WLu electrode on a-Al₂O₃ / ML-r²SCAN (remark: a learned potential made the glass; this method failed a lab check) / effective work function: 3.42 eV
Ge₀.₇₁₈₇₅Si₀.₂₈₁₂₅/Ge₀.₃₇₅Si₀.₆₂₅, coherently strained to (001)-oriented GaAs₀.₉₃₇₅Sb₀.₀₆₂₅ / ML-HSE06 + SOC (remark: this method failed a lab check) / hole barrier from the first layer into the second: 0.19 eV
YScO₃/SrZrO₃, coherently strained to (001)-oriented SrZr₀.₇₅Ge₀.₂₅O₃ / an ML model of a dielectric-dependent hybrid + SOC (remark: this method failed a lab check) / electron barrier from the first layer into the second: -1.11 eV
ML WS₂ in contact with NbSe₂ / ML-r2SCAN+rVV10 / unrelaxed work of separation: 0.30 J/m²
CuGe₇V₈O₃₂ (Cm) / ML-r2SCAN+U / estimated band gap: 0.59 eV
Li9Ta10O30 (P-1), (001) surface / ML-RPBE / adsorption energy of N by RPBE: 1.52 eV
Ga₂Cu₂YBa₂ (R-3m) / ML-r2SCAN+rVV10 / shear modulus: 9.1 GPa
BaCu₂O₂(100)/Ru(0001) / ML-r2SCAN+rVV10 (remark: this method failed a lab check) / work of separation: 2.01 J/m²
Bi₄Rb₃K₃Cl₁₈ (P-3m1) / ML-r2SCAN and r2SCAN+rVV10 / static dielectric constant: 9.9
Sc4V2Ge3C3 (Cm) / ML-PBEsol / bulk modulus: 134 GPa
Ca3Al (P63/m), (11-22) surface / ML-r²SCAN / work function: 2.86 eV
Ge₀.₇₅Si₀.₂₅/Sn₀.₀₉₃₇₅Ge₀.₉₀₆₂₅, coherently strained to (001)-oriented Si / ML-HSE06 + SOC (remark: this method failed a lab check) / hole barrier from the first layer into the second: -0.48 eV
Hf₃C₂N (P-3m1) / ML-r2SCAN+rVV10 / plasma frequency: 5.45 eV
LaRhB₂O₆ (R32) / ML-r2SCAN, quasi-harmonic to first order / mean linear thermal expansion at 300 K by r2SCAN: 3.2 10⁻⁶/K
Al0.625Ga0.375N/In0.1875Al0.8125N on AlN(0001) / ML-HSE06 + SOC (remark: this method failed a lab check) / electron barrier from the first layer into the second: -0.59 eV
BaRbB₂N₂F₃ (P2₁/c) / ML-r2SCAN+rVV10 (remark: without LO-TO splitting) / highest zone-center phonon frequency: 1623 cm⁻¹
Cs2Cd6S7 (P-1) / ML-HSE06 / estimated band gap: 2.51 eV
Ag2Cr2O7 (P-1) / ML-r²SCAN / electronic permittivity: 5.62
(0001) HgTeBr₆ surface (P-31c) / ML-r2SCAN+rVV10 / surface energy: 0.11 J/m²
Sm2Sb2N3 (R-3m) / ML-r2SCAN+rVV10 (remark: without LO-TO splitting) / highest zone-center phonon frequency: 757 cm⁻¹
(2 0 1) Rb₅ClF₄ surface (C2/m) / ML-r2SCAN+rVV10 / ionization potential: 5.45 eV
VLi₅Si₂O₈ (P2₁), T/K = 300 / ML-r2SCAN+U / isotopically pure lattice thermal conductivity: 7.6 W/(m K)
Gd₂H₄ClO₄F (P2₁/m) / ML-r²SCAN / estimated band gap: 4.88 eV
V₂TlLiO₄F₄ (P2/c) / ML-r²SCAN / electronic permittivity: 3.65
SnMn₁₅BSe₂S₁₆ (P-1) / ML-r2SCANh / formation energy: -0.99 eV per atom
a-Ge₃₀Sb₁₄Te₅₆ (at.%) / ML-r2SCAN with HSE06's shift (remark: a learned potential made the glass; this method failed a lab check) / estimated Tauc gap: 0.49 eV
Ac3Rh4Ti4 (Immm), (114) surface / ML-r²SCAN / adsorption energy of H by r2SCAN: -0.91 eV
Sb9MoS2O9 (R-3m) / ML-r²SCAN / shear modulus: 15.5 GPa
Be₄TmBaO₇ (P2₁) / ML-r2SCAN+U / hole mass: 5.2 m_e
WC(10-10)/Mg(10-11) / ML-r2SCAN+rVV10 (remark: this method failed a lab check) / work of separation: 2.94 J/m²
SrTiV2O8 (C2/m), (401) surface / an ML model of the study of adsorption in HSE06+D4 (starting from r2SCAN's structures) / adsorption energy of H by HSE06+D4: -0.40 eV
Al(100)/Gd₂O₃(110) contact / ML-r2SCAN+rVV10 with HSE06 band edges (remark: this method failed a lab check; 4f levels left out) / electron barrier: 1.13 eV